Estimates for ideal, clean interfaces

ML-estimated r2SCAN+rVV10 predicts that orthorhombic BaSiO3(001) covered by C15 YPt2(110) (remark: this method failed a lab check: work of separation) has an ideal work of separation (W_sep) of 0.92 J/m².
ML-estimated r2SCAN+rVV10 gives tetragonal NdOBr(001) covered by CrB-type NiB(111) (remark: this method failed a lab check: work of separation) an ideal work of separation (W_sep) of 0.29 J/m².
ML-estimated r2SCAN+rVV10 predicts that W(110) on YB2(10−11) (aluminium diboride structure) (remark: this method has passed no lab check, and failed one on pairs that react) has a separation work of 3.52 J/m².
ML-estimated r2SCAN+rVV10 gives cubic Mg2Sn(110) covered by tetragonal Mo5Ge3(110) (remark: this method failed a lab check: work of separation) an ideal work of separation (W_sep) of 2.03 J/m².
ML-estimated r2SCAN+rVV10 gives orthorhombic ZrGeTe4(010) covered by tetragonal Sr2TiO4(001) an ideal work of separation (W_sep) of 0.32 J/m².
ML-estimated r2SCAN+rVV10 predicts that tetragonal W2B(001) covered by TiSi2(010) [Cmcm] has an ideal work of separation (W_sep) of 5.8 J/m².
ML-estimated r2SCAN+rVV10 gives Cmcm SrSn(111) on P4/mmm MnIr(112) an ideal work of separation (W_sep) of 2.48 J/m².
ML-estimated r2SCAN+rVV10 predicts that monoclinic Co2Al9(101) covered by hexagonal Hf(10-11) has an ideal work of separation (W_sep) of 3.64 J/m².
ML-estimated r2SCAN+rVV10 gives cubic RuAl(100) covered by rock-salt HoS(100) an ideal work of separation (W_sep) of 3.09 J/m².
ML-estimated r2SCAN+rVV10 gives Pmmn Ag3Sn(001) on Cmcm BaPd(111) an ideal work of separation (W_sep) of 1.51 J/m².
ML-estimated r2SCAN+rVV10 gives cubic TiN(100) covered by tetragonal CuAu(110) an ideal work of separation (W_sep) of 1.65 J/m².
ML-estimated r2SCAN+rVV10 gives scheelite-type CaZnF4(001) covered by cubic PbTe(100) an ideal work of separation (W_sep) of 0.32 J/m².
ML-estimated r2SCAN+rVV10 predicts that Sb(0001) on a tungsten carbide-structured TaN(10−10) substrate (remark: this method has passed no lab check, and failed one on pairs that react) has a separation work of 0.51 J/m².
ML-estimated r2SCAN+rVV10 gives orthorhombic CrB(010) covered by tetragonal Sr2Nb5O9(001) an ideal work of separation (W_sep) of 4.13 J/m².
ML-estimated r2SCAN+rVV10 gives P213 RhSi(100) on Fm-3m Ni(110) an ideal work of separation (W_sep) of 4.2 J/m².
ML-estimated r2SCAN+rVV10 gives Cc Cu2SiS3(010) on Fd-3m Gd2Sn2O7(110) an ideal work of separation (W_sep) of 0.98 J/m².
ML-estimated r2SCAN+rVV10 predicts that orthorhombic SrNbO3(101) covered by monoclinic CoGe(001) has an ideal work of separation (W_sep) of 2.87 J/m².
ML-estimated r2SCAN+rVV10 predicts that R-3m RbNdO2(10-14) on C2/c CaAl4O7(110) has an ideal work of separation (W_sep) of 1.68 J/m².
ML-estimated r2SCAN+rVV10 gives C2/m TaSb2(20-1) on Fd-3m PrMg2(110) an ideal work of separation (W_sep) of 2.1 J/m².
ML-estimated r2SCAN+rVV10 predicts that Pm-3m LiTl(110) on P63/mmc Zr3Al3C5(0001) has an ideal work of separation (W_sep) of 1.52 J/m².
ML-estimated r2SCAN+rVV10 predicts that orthorhombic GeS(100) covered by cubic YP(100) (remark: this method failed a lab check: work of separation) has an ideal work of separation (W_sep) of 0.56 J/m².
ML-estimated r2SCAN+rVV10 predicts that Pm-3m LaMg(100) on Pm-3m HfIr3(111) has an ideal work of separation (W_sep) of 3.32 J/m².
ML-estimated r2SCAN+rVV10 predicts that R-3m MoB2(10-14) on Fm-3m Fe3Si(100) has an ideal work of separation (W_sep) of 4.25 J/m².
ML-estimated r2SCAN+rVV10 predicts that cubic Sc3InN(100) covered by D03 LaMg3(110) has an ideal work of separation (W_sep) of 1.84 J/m².